Values estimated by a neural network for materials that may not exist (not calculations).

Crystal  Space group  System  Method  Remark  Result
intermetallic YMgRh  P-62m, hexagonal  one magnesium and one rhodium atom with their lattice sites swapped, charge: 0  ML-DFT (r2SCAN)  -  formation energy of a pair of neighbouring anti-site defects 1.47 eV
yttrium gallium germanide Y2Ga2Ge  C2/m, monoclinic  -  ML-DFT (r2SCAN)  -  enthalpy of formation -0.78 eV/atom
intermetallic Ti3Ni2Au3  P-62m, hexagonal  -  ML-DFT (r2SCAN)  -  estimated E_gap 0.00 eV
lithium magnesium chloride Li6MgCl8  P-42m, tetragonal  temperature: 300  ML-DFT (r2SCAN)  -  r2SCAN-BTE orientationally averaged lattice thermal conductivity at room temperature in the isotopically pure limit 2.94 W/m-K
AlF3  P4/nmm  (101) surface  ML-DFT (r2SCAN)  -  surface energy 0.86 J/m^2
ZnSTe (Te content 81.25%)/GaAsSb (Sb content 93.75%) on a (110) InP substrate  -  -  ML-HSE06 + spin-orbit coupling  this method failed a lab check  valence-band offset (first layer minus the second layer) -1.03 eV
largely disordered Ni3Cu on amorphous HfSiO4 with 7 O/nm² between them  -  -  ML-DFT (r2SCAN)  a learned potential made the glass; this method failed a lab check  effective workfunction Φ_eff 6.06 eV
Fd-3m ZrMo2(111) on P-3m1 La2O2S(0001)  -  -  ML-r2SCAN+rVV10 with HSE06 band edges  this method failed a lab check  φBn 0.87 eV
Ba0.5Pb0.5HfO3/Sr0.5Ca0.5SnO3 on a (001) Sr0.5Pb0.5HfO3 substrate  -  -  an ML model of a dielectric-dependent hybrid + spin-orbit coupling  this method failed a lab check  conduction-band offset (second layer minus the first layer) -1.12 eV
Na10Se4S  I4/m  (100) surface  ML-r2SCAN+rVV10  -  IP 4.07 eV
amorphous Sn67Hf33 oxide  -  -  ML-r2SCAN with HSE06's shift  a learned potential made the glass; this method failed a lab check  estimated E_Tauc 3.11 eV
LaAsO4  C2/c  La migration by the vacancy mechanism, charge: 3, path: the easiest  ML-r2SCAN+U on a learned potential's paths  -  activation energy for migration 2.35 eV
Rh3Cu gate electrode on a-ZrO2  -  -  ML-DFT (r2SCAN)  a learned potential made the glass  work per unit area to separate the interface without relaxation 1.68 J/m^2
ruthenium aluminum silicide Ru3Al2Si3  P-1, triclinic  H_i, at the allowed chemical potentials that minimize its formation energy  ML-r2SCAN with HSE06 band edges  further charges may be stable  formation energy with the Fermi level at midgap 1.64 eV
titanium gallium nitride Ti3GaN  Cmcm, orthorhombic  V_N^{0}, μ_N at the N-rich limit  ML-DFT (r2SCAN)  -  formation energy 5.05 eV
NbWGa  P4/nmm  (001) surface  ML-r2SCAN+rVV10  -  work function φ 4.17 eV
TaMoN (001)/rubidium telluride (111)  -  -  ML-r2SCAN+rVV10 with HSE06 band edges  this method failed a lab check  φBn 0.16 eV
amorphous Ga–Ge–Si–Te–S (22 at.% Ga, 12 at.% Ge, 9 at.% Si, 21 at.% Te and 36 at.% S)  -  -  ML-r2SCAN+D3  a learned potential made the glass  estimated band gap excluding tail states 1.67 eV
Po1 Se2  P-3m1, trigonal  (0001) facet  an ML model of the study of adsorption in HSE06+D4 (starting from r2SCAN's structures)  -  ΔE_S* (HSE06+D4) 1.24 eV
Hg (quicksilver)  Fm-3m, cubic  dilute Ga dopant  ML-DFT (r2SCAN)  -  impurity solution energy relative to its pure element 0.24 eV
β-Ga2O3/β-(Al0.625Ga0.375)2O3 on a (010) β-In0.25Ga1.75O3 substrate  -  -  an ML model of a dielectric-dependent hybrid + spin-orbit coupling  this method failed a lab check  conduction-band offset (second layer minus the first layer) 1.22 eV
iron tetraboride/6H-SiC (000-1)  -  -  ML-r2SCAN with HSE06 band edges  this method failed a lab check  φBn 0.85 eV
zirconium titanium oxide Zr2TiO6  C2/m, monoclinic  -  ML-r2SCAN+rVV10  -  me* 2.13 m₀
gold (110)/monolayer WSSe (Se side down)  -  -  ML-r2SCAN+rVV10  -  energy per unit area to separate the interface into unrelaxed slabs 0.73 J/m^2